Estimates, from a fitted model

Each compound, then its ML-estimated Debye temperature [K]
GdInZn: 249
Sr3Fe2Cl2S5: 271
ZrP1.55Se0.45: 441
La2W2O7 (#58): 383
CrSeCl: 251
Ce3Rh4B4: 291
Mg(SSn)6: 236
BeNi2P (Fm-3m): 400
BaCu3O12Ru4: 472
Cs0.6K0.4Ni2Se2: 172
YCu0.97As1.95P0.05: 268
BeCu2P2: 383
CsLaSe2: 188
YNbTa (Im-3m): 185
Cu(AsO3)2: 504
La0.97In0.03Ni0.84Bi2.04: 191
In12Re: 158
Zn3GeP (#198): 302
LiH4Se0.21S0.79NO4: 349
SrMn2Bi2: 185
AlGeSc: 445
ScFeSb2: 289
Al2Ni3 (#194): 468
VGe: 480
LaIn12Os4: 237
LaFePO0.9F0.1 (#129): 358
Te2S9: 175
CoAg (#221): 278
Cr3Te: 313
NbReSn (#189): 266
Ba3V2S4Bi3: 185
AsB36Ge9In3 (#160): 716